Approximate values from a learned model for possibly hypothetical materials (not first-principles results).

We ran ML-r2SCAN, quasi-harmonic to first order on Sr6Cr23Bi [Fm-3m] and found that its average linear CTE at 300 K (r2SCAN) is 15.1 ppm/°C.
We ran ML-r2SCAN on a learned potential's paths on La migration by the vacancy mechanism in La3MoO6 [P-1] (charge: 2, path: the easiest) and found that its migration energy ΔEm is 1.89 eV.
When C13H14Sb6Te3 [P-1] is calculated with ML-r2SCAN+rVV10, the CBM effective mass is 0.66 m₀.
When an I substitutional on S (I_S) in Hf2SeS3 [C2/m] is calculated with ML-r2SCAN+rVV10 with HSE06 band edges (remark: further charges may be stable), the charge-state transition level (0/+) referenced to the VBM is 1.51 eV.
We ran ML-r2SCAN with HSE06 band edges on a B substitutional on Ti (B_Ti) in Ti3Al4Ga6O21 [Pnnm] (at the allowed chemical potentials that minimize its formation energy) (remark: further charges may be stable) and found that its defect formation energy E^f for a mid-gap Fermi level is 1.52 eV.
We ran ML-r2SCAN on TlHf21Si13N15 [R3] and found that its formation energy is -1.28 eV atom⁻¹.
When zabuyelite-structured Li2CO3(001) with a TiN(001) overlayer is calculated with ML-r2SCAN+rVV10 with HSE06 band edges, the n-type barrier height is 2.00 eV.
When amorphous As34Ga15Te31Se20 is calculated with ML-r2SCAN+rVV10 (remark: a learned potential made the glass), the density is 5.06 g cm⁻³.
We ran ML-HSE06 on CoH2PO3(100) surface [Pna21] (from the bulk band edges) and found that its IP is 7.16 eV.
When AgNb2O6 [Cm] is calculated with ML-HSE06 (remark: without LO-TO splitting), the maximum zone-center phonon frequency (no LO-TO splitting) is 888 cm^-1.
We ran ML-r2SCAN+rVV10 on ML WSSe (S side down)/HfTe2 and found that its Wad (unrelaxed) is 0.26 J/m^2.
We ran ML-r2SCAN+rVV10 on Sr2In2TeS4(0001) surface [P-3m1] and found that its IP is 5.06 eV.